- cubic CdZn$_{3}$S$_{4}$ [P$\bar{4}$3m], Al$_{Zn}$: ML-r²SCAN with HSE06 band edges (remark: further charges may be stable) charge-state transition level (0/+1) referenced to the VBM 2.9 eV
- monoclinic Cu$_{2}$CdGeTeSe$_{3}$ [Cm], vanadium-on-Ge substitution: ML-r²SCAN+rVV10 with HSE06 band edges (remark: further charges may be stable) charge-state transition level (0/+1) referenced to the VBM 0.2 eV
- BaWO$_{4}$-II, Tm$_{Ba}$: ML-r²SCAN with HSE06 band edges (remark: further charges may be stable; 4f levels left out) charge-state transition level (0/+1) referenced to the VBM 4.2 eV
- tetragonal Ag$_{2}$MgSnS$_{4}$ [I$\bar{4}$], Sr$_{Ag}$: ML-r²SCAN with HSE06 band edges (remark: further charges may be stable) charge-state transition level (0/+1) referenced to the VBM 1.9 eV
- SrTiTeO5 [Pc], Sr on Ti's site: ML-DD-RSH-CAM (remark: further charges may be stable) charge-state transition level (0/+1) referenced to the VBM 1.3 eV
- orthorhombic CaGa$_{2}$S$_{4}$ [Pnma], Ga$_{Ca}$: ML-DD-RSH-CAM (remark: further charges may be stable) charge-state transition level (0/+1) referenced to the VBM 2.0 eV
- RbMg4AsP2 [P4/mmm], interstitial P: ML-r²SCAN with HSE06 band edges (remark: further charges may be stable) charge-state transition level (0/+1) referenced to the VBM 1.0 eV
- orthorhombic HgZn$_{2}$S$_{3}$ [Fdd2], H$_{i}$: ML-HSE (remark: further charges may be stable) charge-state transition level (0/+1) referenced to the VBM 2.0 eV